1. CdSe1−xTex (x = 0.625)/Cd0.3125Mg0.6875S0.1875Te0.8125 (substrate: AlSb(001)): ML-HSE06 with spin–orbit coupling (remark: this method failed a lab check) conduction band offset of Cd0.3125Mg0.6875S0.1875Te0.8125 with respect to CdSe0.375Te0.625 0.78 eV
2. L12 ThRh3(100) on top of orthorhombic OsAs2(101): ML-r2SCAN+rVV10 with HSE06 band edges (remark: this method failed a lab check) Φ_Bn 0.69 eV
3. Ba(110) in contact with SrF2(111): ML-r2SCAN+rVV10 (remark: this method failed a lab check) work of separation (WoS) 0.38 J/m²
4. La5Pt2Sn in I4/mcm: ML-r2SCAN shear modulus of elasticity 15.3 GPa
5. WS2 monolayer supported on NbC(100): ML-r2SCAN+rVV10 unrelaxed W_sep 0.61 J/m²
6. C11H11ClN2O in P21, (201) surface: ML-r2SCAN ionization energy 5.50 eV
7. Ag3Br6F4Ga5I10Na2 in P1: ML-HSE06 predicted energy gap 3.48 eV
8. MgZnZr in P4mm: ML-r2SCAN predicted energy gap 0.00 eV
9. BFMg2S3 in Pnma, Si_B: ML-HSE06 (remark: further charges may be stable) trap level E_t − E_v (0/−1) 2.55 eV
10. cubic CaF2(110) on top of P2Se3(0001) (R-3m): ML-r2SCAN+rVV10 with HSE06 band edges valence band offset of CaF2 with respect to P2Se3 -3.81 eV
11. ZnS1−xTex (x = 0.5)/Al0.0625Ga0.9375As0.75Sb0.25 (substrate: InP(001)): ML-HSE06 with spin–orbit coupling (remark: this method failed a lab check) valence band offset of ZnS0.5Te0.5 with respect to Al0.0625Ga0.9375As0.75Sb0.25 -0.72 eV
12. Ir8NbSb8Sc4V3 in P-4, Sb–Sc exchange defect, charge: 0: ML-r2SCAN ΔE for site exchange of a nearby atom pair 2.16 eV
13. Ba12MgNi6 in Im-3: ML-r2SCAN predicted energy gap 0.00 eV
14. CdMg5O6 in C2/m, N_O: ML-r2SCAN with HSE06 band edges (remark: further charges may be stable) trap level E_t − E_v (0/−1) 1.90 eV
15. ordered K1.25Na0.75WO4 in P1, Na_i, at the chemical potential limit most favorable to the defect: ML-r2SCAN with HSE06 band edges (remark: further charges may be stable) energy of defect formation with the Fermi level at the gap centre -0.58 eV
16. BaCu3N2 in C2/m: ML-r2SCAN ΔE_f -0.12 eV atom⁻¹